Estimated by a model fitted to DFT

NiS (02-21)/ZnTe (110) junction; estimated r²SCAN+rVV10 (remark: this method failed a lab check: work of separation); work of separation: 0.51 J/m²
NdZn (100)/Rh2O3 (010) junction; estimated r²SCAN+rVV10 (remark: this method failed a lab check: work of separation); work of separation: 4.39 J/m²
B-terminated TiB2 (0001) (aluminium diboride structure) covered by CuZn (110); estimated r²SCAN+rVV10 (remark: this method has passed no lab check, and failed one on pairs that react); work of separation: 3.68 J/m²
VN (100)/Sc4C3 (110) junction; estimated r²SCAN+rVV10 (remark: this method failed a lab check: work of separation); work of separation: 2.39 J/m²
Bi3Se4 (0001)/ZrGe2 (021) junction; estimated r²SCAN+rVV10; work of separation: 0.91 J/m²
Pbam Y4C5(010) on P63/mmc SrCuAs(0001); estimated r²SCAN+rVV10 (remark: this method failed a lab check: work of separation); work of separation: 1.16 J/m²
Fm-3m NaCl(110) on R-3m KNdTe2(10-14); estimated r²SCAN+rVV10; work of separation: 0.37 J/m²
CaWO4 (001) (scheelite structure) covered by CuAu (101); estimated r²SCAN+rVV10 (remark: this method failed a lab check: a work of adhesion's change between two substrates); work of separation: 0.43 J/m²